A fitted model's guesses for real and hypothetical materials (not first-principles results)

When the (111) surface of Ac4Y2MnCr2N3 (space group C2/m) is calculated with ML-r²SCAN, the surface energy σ is 0.91 J/m^2.